cubic Bi₂Sn₂O₇ (110)/B2 PrMg (110) interface by ML-r2SCAN+rVV10 → shortest distance across 2.02 Å